Learned estimates of DFT results for real and hypothetical materials (not first-principles results):

TiNbNiSi2 (space group C2/m) by ML-r2SCAN → single-crystal elastic constant C13 113 GPa
Tb4Ir3Pd (space group P4/mmm, No. 123) by ML-r2SCAN → single-crystal elastic constant C13 112 GPa
AmNbO4 (space group P21/c, No. 14) by ML-r2SCAN → single-crystal elastic constant C13 112 GPa
Sr2MgAl3Ge4 (space group P4/mmm, No. 123) by ML-r2SCAN → single-crystal elastic constant C13 31 GPa
Mg2Co2Ni2Sb3Ir (space group P-4m2, No. 115) by ML-r2SCAN → single-crystal elastic constant C13 89 GPa
Mn3ZnAl4O10 (space group Pca21, No. 29) by ML-r2SCAN → single-crystal elastic constant C13 106 GPa
Mg6Se5S (space group C2/m, No. 12) by ML-r2SCAN → single-crystal elastic constant C13 36 GPa
LuYCo2Si2 (space group P4mm, No. 99) by ML-r2SCAN → single-crystal elastic constant C13 62 GPa